# Properties predicted by machine learning (not simulated directly)

Crystal, Symmetry, Method, Remark, Result
Co1 Cu5 Pd6, "Immm, No. 71", ML-r²SCAN, -, elastic shear modulus 55 GPa
film of hexagonal InGaO₃(0001) on tetragonal ZrSiS(001), -, ML-r2SCAN+rVV10, this method failed a lab check, separation work 0.64 J m⁻²
(100) Ti8 W17 Zn7 surface, "Fm-3m, No. 225", ML-r²SCAN, -, surface energy per unit area 2.52 J m⁻²
amorphous Ge18Te41S22As19, -, ML-r2SCAN+rVV10, a learned potential made the glass, density 4.62 g/cm³